crystalline OsW deposited on a-ZrO2, interfacial oxygen 4.5 nm⁻² by ML-r²SCAN (remark: a learned potential made the glass; this method failed a lab check) -> effective work function (EWF) 4.58 eV
largely disordered PbRu deposited on a-Al2O3, interfacial oxygen 4.5 nm⁻² by ML-r²SCAN (remark: a learned potential made the glass; this method failed a lab check) -> effective work function (EWF) 4.93 eV
crystalline MoScN2 on amorphous ZrO2 by ML-r²SCAN (remark: a learned potential made the glass; this method failed a lab check) -> effective work function (EWF) 3.66 eV
Sn3Pt deposited on a-ZrO2 by ML-r²SCAN (remark: a learned potential made the glass; this method failed a lab check) -> effective work function (EWF) 4.27 eV